Within ML-DFT (r2SCAN), Na2ZnPtO4 [P2/c] is found to have a r2SCAN high-frequency relative permittivity of 4.62.
Sr2TmNbO6 [Imm2] was studied in ML-hybrid DFT (HSE06), where its optical dielectric constant equals 3.98.
KRb2Gd3O6 (potassium rubidium gadolinium oxide) [No. 1] was studied in ML-r²SCANh, where its optical dielectric constant equals 3.38.
Within ML-hybrid DFT (HSE06), AgPdSn2Cl11 (silver palladium tin chloride) [No. 59] is found to have an optical dielectric constant of 3.25.
Cs5InTe3 (cesium indium telluride) [No. 1] was studied in ML-r²SCAN and r²SCAN+rVV10, where its optical dielectric constant equals 4.24.
BaSrMn2As2F2 [No. 1] was studied in ML-r²SCAN and HSE06, where its optical dielectric constant equals 6.20.
Within ML-hybrid DFT (HSE06), Gd5V2O12 (gadolinium vanadium oxide) [No. 5] is found to have an optical dielectric constant of 4.43.
InCrCl3 (indium chromium chloride) [No. 2] was studied in ML-hybrid DFT (HSE06), where its optical dielectric constant equals 4.27.
Within ML-DFT (r2SCAN), BaAu2SiSe4 [No. 20] is found to have an optical dielectric constant of 7.02.
Within ML-HSE06, on the structure from r²SCAN+U, SiAs4O8 [No. 199] is found to have an optical dielectric constant of 3.15.
Within ML-DFT (r2SCAN), Ac2Be2GeO7 [No. 113] is found to have an optical dielectric constant of 3.54.
Ba2CoBiS5 (barium cobalt bismuth sulfide) [No. 62] was studied in ML-r²SCAN+rVV10 and PBEsol+U, where its optical dielectric constant equals 8.9.
TbC6N9 [No. 63] was studied in ML-DFT (r2SCAN), where its optical dielectric constant equals 3.02.
Cd3TeS2 [No. 9] was studied in ML-DFT (r2SCAN), where its r2SCAN high-frequency relative permittivity equals 6.34.
Within ML-r²SCAN+U and HSE06, NiMnF6 [R-3] is found to have an optical dielectric constant of 2.89.
Al4Si6SnO19 [P21/c] was studied in ML-hybrid DFT (HSE06), where its optical dielectric constant equals 2.58.
ordered Mg0.75Zn0.25S [No. 156] was studied in ML-DFT (r2SCAN), where its optical dielectric constant equals 4.14.
Within ML-DFT (r2SCAN), SiSb2 [No. 55] is found to have a r2SCAN high-frequency relative permittivity of 13.3.
SrRh2F12 (strontium rhodium fluoride) [No. 115] was studied in ML-hybrid DFT (HSE06), where its optical dielectric constant equals 2.64.
ferrous bromide [No. 12] was studied in ML-hybrid DFT (HSE06), where its optical dielectric constant equals 3.91.
CdSeSbP [Cc] was studied in ML-DFT (r2SCAN), where its r2SCAN high-frequency relative permittivity equals 11.1.
Within ML-DFT (r2SCAN), Ca2Sc2(B2O5)(BO3)2 [No. 99] is found to have a r2SCAN high-frequency relative permittivity of 3.16.
Within ML-DFT (r2SCAN), Na6ZnO4 (sodium zinc oxide) [No. 186] is found to have an optical dielectric constant of 2.98.
Li6CdGa4As4S4 [No. 2] was studied in ML-HSE06, on the structure from r²SCAN, where its optical dielectric constant ε_∞ calculated with HSE06 equals 6.61.